Properties predicted by machine learning for materials that may not exist:

We ran ML-r2SCAN shifted to the HSE06 gap on K2AgF4 (P21/c) and found that its optical anisotropy Δn in the long-wavelength limit is 0.081.

When AgCu5Zn6 (Immm) is calculated with ML-r²SCAN, the bandwidth of hyperbolic dispersion is 0.001 eV.

When Ba3ZnMg (I4_132) is calculated with ML-r²SCAN, the magnetic moment per atom is 0.009 μ_B/atom.

We ran ML-r²SCAN on ScPd2O4 (I4_1/a) and found that its E_ZPE is 66.1 meV per atom.

We ran ML-r2SCAN+U on CaMn2V2As2O13 (C2/m) and found that its ferromagnetic stabilization energy relative to the lowest competing magnetic order is -5 meV per magnetic atom.

We ran ML-r2SCAN shifted to the HSE06 gap on Zn2O(SeO4) (C2/m) and found that its index of refraction at 589 nm is 1.81.

When YbH2 (ytterbium(II) hydride) (Fm-3m) is calculated with ML-r²SCAN, the −ε′/ε″ (633 nm) is 0.03.

We ran ML-HSE on Na2Sc3(O2)4 (C2/c) and found that its ρ_calc is 3.03 g/cm^3.